Estimated by a model fitted to DFT

Formula, Symmetry, Case, Theory, Remark, Result
wurtzite GaN, -, Pd interstitial with charge +1, ML-r2SCAN, -, migration barrier 0.63 eV
monoclinic ZrO2, P21/c, Cr_i-Fe_i complex, estimated HSE06, -, pair binding energy at total charge +5 -0.85 eV
alpha-SnO, -, nearest-neighbor pair of a Mn atom at an interstitial site and substitutional C on the Sn sublattice, estimated HSE06, -, fixed-charge binding energy (q = +1) 1.3 eV
wurtzite AlN, -, interstitial C next to interstitial C, ML-HSE06, -, energy released by the reaction C_i(-1) + C_i(0) → C_i–C_i(-1) 3.02 eV
alpha-Al2O3, -, first-neighbour pair formed by Be occupying one Al site and Mo at a site normally held by Al, ML-predicted HSE06, shallow levels aren't counted, location of ε(+1/0) above the valence band edge 3.16 eV
polar orthorhombic HfO2, -, substitutional N on the O site directly beside a vacancy left by a missing O atom, estimated HSE06, shallow levels aren't counted, 0/-1 charge-state transition energy above the VBM 4.17 eV
HfSiO4, I41/amd, nearest-neighbor pair of Ti on the Hf site and a C_O substitution, ML-estimated HSE06, shallow levels aren't counted, transition level above valence band (+5/+4) 1.62 eV
β-Ga2O3, -, nearest-neighbour configuration of an extra Fe atom between lattice sites and the N_O substitutional defect, estimated HSE06, shallow levels aren't counted, transition level below conduction band (+1/0) 1.41 eV
HfZrO4, Pc, "complex of Li substituting for Hf and Sc on the Hf site, an ordered alloy", ML-predicted HSE06, -, binding energy when E_F lies at the host's own trapped hole's level 0.88 eV
bulk hexagonal BN, -, Be replacing a B atom next to substitutional Ga on the N sublattice, estimated HSE06, shallow levels aren't counted, ε(0/-1) referenced to the valence band edge 3.63 eV
4H-SiC, P63mc, nearest-neighbor pair of a Cu interstitial and Sc substituting for Si, ML-estimated HSE06, -, binding energy (positive if they attract) (Fermi level at the conduction band's bottom) 0.12 eV
zinc-blende GaAs, F-43m, Ba-on-Ga substitution directly beside the Sb_Ga substitutional defect, surrogate HSE06, -, binding energy (positive if they attract) (Fermi level at the conduction band's bottom) 0.55 eV
"crystalline InGaZnO4, with Ga and Zn ordered in rows", -, P on Ga's site next to Zr on In's site, ML-HSE06, -, binding energy (positive if they attract) (between neutral defects) 0.19 eV
germanium, -, "nearest-neighbor pair of an extra, interstitial manganese atom and carbon at a germanium site", ML-HSE06, -, binding energy of the neutral pair 0.36 eV
zinc-blende ZnSe, -, C replacing a Se atom next to Nb replacing a Zn atom, ML-predicted HSE06, shallow levels aren't counted, energy of the +1/0 transition above the valence band top 0.18 eV
sinoite (Si2N2O), -, "complex of Ag replacing a Si atom and an extra, interstitial Ni atom", ML-predicted HSE06, -, binding energy (positive if they attract) (Ag_Si(0) + Ni_i(+1) → Ag_Si–Ni_i(+1)) 1.85 eV
C, Fd-3m, single Cl atom replacing C and an interstitial Cu atom side by side, estimated HSE06, -, binding energy of the 0 complex 3.27 eV
rock-salt MgO, -, +1 state of Na interstitial, ML-estimated r2SCAN, -, diffusion barrier 1.07 eV
YOF, R-3m, "migration of interstitial W, rhombohedral, charge +6", estimated r2SCAN, -, activation energy for migration 2.49 eV
rhombohedral LaAlO3, R-3c, Hf on Al's site next to I on O's site, ML-predicted HSE06, shallow levels aren't counted, thermodynamic +4/+2 level above the valence band 0.53 eV
CuAu-type InGaAs2, -, "one Cl atom in place of a host As atom in the first coordination shell of Hf at a site normally held by Ga, an ordered alloy", ML-predicted HSE06, -, binding energy (positive if they attract) (Cl_As(0) + Hf_Ga(+1) → Cl_As–Hf_Ga(+1)) 0.44 eV
α-quartz SiO2, P3221, F at a site normally held by O next to S substituting for O, ML-HSE06, -, neutral complex dissociation energy 0.53 eV
zinc-blende CdTe, F-43m, interstitial Cr atom as a nearest neighbour of one Be atom in place of a host Cd atom, estimated HSE06, shallow levels aren't counted, transition level below conduction band (+1/0) 0.53 eV
bulk 2H-MoS2, -, Nb at a Mo site beside Ge in place of one Mo atom, estimated HSE06, shallow levels aren't counted, transition level above valence band (-2/-3) 1.23 eV
zinc-blende ZnS, -, substitutional Hf on the Zn site in the first coordination shell of a single F atom replacing S, surrogate HSE06, -, binding energy (positive if they attract) (F_S(-1) + Hf_Zn(+1) → F_S–Hf_Zn(0)) 1.49 eV
c-In2O3, -, S at a site normally held by O as a nearest neighbour of the V_In defect, estimated HSE06, -, binding energy (positive if they attract) (S_O(0) + v_In(-1) → S_O–v_In(-1)) 3.19 eV
diamond cubic Si, -, F_i-N_i complex, ML-predicted HSE06, -, pair binding energy at total charge 0 2.15 eV
fcc metallic silver, -, vacancy-mediated vanadium diffusion on the Ag sublattice, ML-predicted r2SCAN, -, migration barrier 0.59 eV
wurtzite BeO, -, nearest-neighbour configuration of the S-on-O substitution and one Hf atom in place of a host Be atom, ML-HSE06, shallow levels aren't counted, ε(+2/+1) above the valence band maximum 6.27 eV
bulk 2H-WS2, -, As_S-V_S complex, ML-predicted HSE06, -, binding energy for E_F pinned at the valence band's top 0.39 eV
rutile GeO2, -, lutetium atom occupying a germanium site next to a Mn_Ge substitution, surrogate HSE06, -, binding energy of the complex formed via Lu_Ge(0) + Mn_Ge(+2) → Lu_Ge–Mn_Ge(+2) 0.68 eV